ML-r²SCAN+rVV10 gives melt-quenched amorphous Al0.7Ta0.24Si0.06O1.64N0.086 (remark: a learned potential made the glass) a formation energy of -3.04 eV/atom. ML-r2SCAN gives a-Zr69Mg31 (remark: a learned potential made the glass) a formation energy of 0.14 eV/atom. ML-r²SCAN+rVV10 gives melt-quenched amorphous Si0.96Al0.04O0.408N1.048 (remark: a learned potential made the glass) a formation energy of -1.52 eV/atom. ML-r²SCAN+rVV10 gives melt-quenched amorphous 45.3ZnO–38.4SiO2–16.3Ga2O3 (mol%) (remark: a learned potential made the glass) a formation energy of -2.23 eV/atom. ML-r²SCAN+rVV10 predicts that amorphous B29Si53N18 at 2.459 g/cm³ (remark: a learned potential made the glass) has a formation energy of -0.07 eV/atom. ML-r²SCAN+rVV10 predicts that melt-quenched amorphous 89TiO2–11BaO (mol%) (remark: a learned potential made the glass) has a formation energy of -3.34 eV/atom. ML-r2SCAN predicts that a-Co45Nb39Zr16 (remark: a learned potential made the glass) has a formation energy of 0.04 eV/atom. ML-r²SCAN+rVV10 gives melt-quenched amorphous 69SnO2–21WO3–10SiO2 (mol%) (remark: a learned potential made the glass) a formation energy of -1.93 eV/atom. ML-r²SCAN+rVV10 predicts that melt-quenched amorphous In30Te31S39 (remark: a learned potential made the glass) has a formation energy of -0.38 eV/atom. ML-r²SCAN+rVV10 predicts that melt-quenched amorphous 81.7ZrO2–13.6Ta2O5–4.7Y2O3 (mol%) (remark: a learned potential made the glass) has a formation energy of -3.54 eV/atom. ML-r²SCAN+rVV10 gives melt-quenched amorphous Si64N29O7 (2.881 g/cc) (remark: a learned potential made the glass) a formation energy of -0.63 eV/atom. ML-r²SCAN+rVV10 gives amorphous Hf48Nb28Fe13Al11 oxide (remark: a learned potential made the glass) a formation energy of -3.24 eV/atom.